{"compound": "In0.25Al0.5625Ga0.1875As0.3125Sb0.6875/In0.5625Ga0.4375As0.3125Sb0.6875 heterojunction, strained to InP (001)", "method": "ML-HSE06+SOC", "remark": "this method failed a lab check", "electron barrier from the first layer into the second [eV]": -0.58}
{"compound": "TaN(001) (rock salt type)–Nb(110) interface", "method": "ML-r²SCAN+rVV10", "remark": "this method failed a lab check", "work of separation [J/m²]": 3.50}
{"compound": "B3AlO6", "space_group": "Cmc21, No. 36", "method": "ML-DFT-r2SCAN", "static dielectric constant": 6.34}
{"compound": "HoAu3O6", "space_group": "P-3m1", "system": "(0001) surface", "method": "ML-DFT-r2SCAN", "remark": "4f levels left out", "ionization energy [eV]": 6.90}
{"compound": "Mg3Ru2W2O12", "space_group": "P1, No. 1", "method": "ML-HSE06, on the structure from r²SCAN+U", "electronic permittivity": 5.94}
{"compound": "LiMgOF", "space_group": "Pnma, No. 62", "system": "F vacancy (VF)", "method": "ML-DD-RSH-CAM", "remark": "further charges may be stable", "transition level above valence band (0/-1) [eV]": 6.96}
{"compound": "TbZn(100) [Pm-3m]/InP(100) [F-43m] stack, fit 3", "method": "ML-r²SCAN+rVV10 with HSE06 band edges", "remark": "this method failed a lab check; 4f levels left out", "electron barrier [eV]": 0.29}
{"compound": "HgF2(100) [Fm-3m] grown on WSe2(0001) [P63/mmc], fit 2", "method": "ML-r²SCAN+rVV10 with HSE06 band edges", "valence offset (film less substrate) [eV]": -2.34}
{"compound": "60HfO2-21BaO-19TiO2 glass (mol%)", "method": "ML-r²SCAN with HSE06's shift", "remark": "a learned potential made the glass; this method failed a lab check", "predicted Tauc gap [eV]": 4.57}
{"compound": "Sr2Ca3Si5As6P4", "space_group": "Cm, No. 8", "method": "ML-DFT-r2SCAN", "shear modulus [GPa]": 28.9}
{"compound": "SrAgTeF", "space_group": "P4/nmm, No. 129", "system": "(110) facet, from the bulk band edges", "method": "ML-DFT-r2SCAN", "ionization energy [eV]": 4.29}
{"compound": "Ta2O5(100) [C2/c] grown on MgGeP2(001) [I-42d]", "method": "ML-r²SCAN+rVV10 with HSE06 band edges", "valence offset (film less substrate) [eV]": -3.29}
{"compound": "NbV3N", "space_group": "Pnma, No. 62", "system": "(101) facet", "method": "ML-DFT-r2SCAN", "adsorption energy of H by r2SCAN [eV]": -1.10}
{"compound": "Ru/c-BN(110) stack", "method": "ML-r²SCAN with HSE06 band edges", "remark": "this method failed a lab check", "electron barrier [eV]": 3.19}
{"compound": "Tl2PtS2", "space_group": "Immm, No. 71", "system": "(010) facet, from the bulk band edges", "method": "ML-r²SCAN+rVV10", "ionization energy [eV]": 4.66}
{"compound": "LaGa2/SiGe(100) stack", "method": "ML-r²SCAN with HSE06 band edges", "remark": "this method failed a lab check", "electron barrier [eV]": 0.39}
{"compound": "Ca6AuSb2", "space_group": "P-62m, No. 189", "method": "ML-r²SCAN+rVV10", "formation energy [eV per atom]": -0.89}
{"compound": "Bi3Te2S8", "space_group": "C2/m, No. 12", "method": "ML-r²SCAN+rVV10", "predicted band gap [eV]": 0.00}
{"compound": "Sr4SbI5", "space_group": "C2/m, No. 12", "method": "ML-DFT-HSE06", "formation energy [eV per atom]": -1.73}
{"compound": "Ca2TeI2", "space_group": "R-3m, No. 166", "method": "ML-DFT-HSE06", "predicted band gap [eV]": 3.29}
{"compound": "rock salt-type KBr(110)–Ru(0001) interface", "method": "ML-r²SCAN+rVV10 with HSE06 band edges", "electron barrier [eV]": 2.08}
{"compound": "MnFe2O4", "space_group": "Fd-3m, No. 227", "system": "300 K", "method": "ML-r²SCAN+U", "isotopically pure lattice thermal conductivity [W/(m K)]": 15.9}
{"compound": "K3NdVAsO8", "space_group": "P21/m, No. 11", "method": "ML-DFT-r2SCAN", "formation energy [eV per atom]": -2.46}
{"compound": "BaCdNiF6", "space_group": "P-31c", "method": "ML-r²SCAN+U", "predicted band gap [eV]": 4.56}